These calculated values have been blurred a little, so none is exact.

Going by approximate HSE06, the binding energy of the complex (Fermi energy at mid-gap, energy cost of separating the pair) for a Li–Sn defect pair (Li_Ga–Sn_Ga) in β-gallium oxide should be about 1.1 eV.
Using approximate HSE06, we find that the metastable (0/1-) CTL below the CBM for a La–vacancy defect pair (La_Hf–V_O) in HfSiO4 (hafnium silicate) (I4_1/amd) is about 3.5 eV.
The E(solute at interface) − E(solute in bulk AlAs) for AlAs on GaAs(001) with H incorporated interstitially at the interface (2D concentration of 1.56×10¹⁴ atoms per cm²) (remark: a nearly equal site gives another shift), according to approximate r2SCAN, is about 0.12 eV.
For B for Si in plane 1 (site 3, with 1 Ti and 4 Si as neighbours) at a contact of amorphous Ti0.33Si0.67 on Si, sample 3, the approximate r2SCAN (VASP, relaxed) energy change on segregation from the bulk is -0.4 eV.
For the dopant segregation energy (interface minus Ge bulk) for Ge on (001)-oriented Si0.25Ge0.75 with In occupying Ge or Si lattice sites at the interface (2D concentration of 1.59×10¹⁴ atoms per cm²) (remark: the alloy is an ordered stand-in), the approximate r2SCAN value is 0.01 eV.
System: a P–H defect pair (P_Ge–H_i) in α-quartz germanium dioxide (P3_121) (remark: the host may rearrange around P_Ge–H_i(0)); functional: approximate r2SCAN; (2+/0) CTL above the VBM: 3.4 eV.
With approximate HSE06, the binding energy of the complex (neutral defects, energy cost of separating the pair) for La on Hf's site next to Sr on Hf's site in HfO2 (Pca21) (remark: the host may rearrange around La_Hf–Sr_Hf(0)) is -0.1 eV.
For the (1+/0) CTL above the VBM for a C–Li defect pair (C_O–Li_i) in monoclinic hafnium oxide, the approximate r2SCAN value is about 1.2 eV.
Within the approximate HSE06 approximation, the binding energy of the complex (neutral defects, energy cost of separating the pair) for an In–H defect pair (In_Zn–H_i) in cubic zinc selenide takes the value about 2.3 eV.
For the upper-bound migration barrier for 3D percolation of diffusion of interstitial Cu in wurtzite gallium nitride (P6_3mc, singly positive), approximate r2SCAN yields 1.31 eV.
As for a Mg–Mg defect pair (Mg_C–Mg_C) in diamond (carbon), the binding energy of the complex (neutral defects, energy cost of separating the pair) with approximate HSE06 comes out at about 2.6 eV.
Turning to diffusion of the Sn_Ti-V_Ti complex in hcp titanium (P6_3/mmc), the approximate r2SCAN migration barrier in the (0 0 1) plane amounts to 0.6 eV.
Estimated metastable (0/1-) CTL above the VBM for an As–Ga defect pair (As_Si–Ga_Si) in quartz (silica) (P3_221) (approximate r2SCAN): about 5.2 eV.
The table lists the approximate HSE06 VBM of Si0.5Ge0.5 relative to Si for the interface of Si0.5Ge0.5 grown on (001) silicon (remark: the alloy is an ordered stand-in) as about 0.59 eV.
The approximate r2SCAN+rVV10 with HSE06 band edges functional places the CBM of ZnS relative to Ba2ZnN2 for a ZnS (110) [F-43m]/Ba2ZnN2 (001) [I4/mmm] stack at -0.54 eV.
The approximate HSE06 functional places the binding energy of the complex (Fermi energy at the valence band edge, energy cost of separating the pair) for a Be–O defect pair (Be_Al–O_As) in zinc-blende aluminum arsenide (F-43m) at about 0.8 eV.
System: diffusion of interstitial N in ordered crystalline IGZO (P2/m, triply positive); functional: approximate r2SCAN; upper-bound migration barrier for 3D percolation: about 1.7 eV.
